formula, symmetry, functional, E-modulus [GPa]
trigonal Bi4CdTe7, "P3m1, no. 156", ML-r2SCAN, 36.4
cubic LuNbO3, "Pm-3m, no. 221", ML-r2SCAN+rVV10, 194
TiNbV2Pd14W3, P4/mmm, ML-r2SCAN, 241
monoclinic KGa2VO6, "C2/c, no. 15", ML-r2SCAN, 54
LaTi2Ru2, I4/mmm, ML-r2SCAN+rVV10, 75
B2SbP, I-42d, ML-r2SCAN+rVV10, 287
tetragonal Pd6AuGa, "P4/mmm, no. 123", ML-r2SCAN, 102
triclinic Sr2BiAuO6, "P1, no. 1", ML-r2SCAN, 89